{"compound": "ZnMgSe (Zn content 93.75%)/AlAs on GaAs(110)", "method": "ML-HSE06 with spin–orbit coupling", "remark": "this method failed a lab check", "CBM of the second layer relative to the first layer [eV]": 0.16}
{"compound": "Mg₂Zn₅I₁₂", "space_group": "P2₁/m, monoclinic", "system": "Vac_{Mg}×, at the Mg-rich extreme", "method": "ML-r²SCAN+rVV10", "E_form [eV]": 2.11}
{"compound": "IrV₂O₇", "space_group": "Pa3̄, cubic", "system": "one iridium and one vanadium atom with their lattice sites swapped, charge: 0", "method": "ML-DFT (r2SCAN)", "E_f (close antisite pair) [eV]": 2.00}
{"compound": "HfPt₃ on an AlGaSb₂ (001) substrate", "method": "ML-r²SCAN with HSE06 band edges", "remark": "this method failed a lab check", "ΦBn [eV]": 0.53}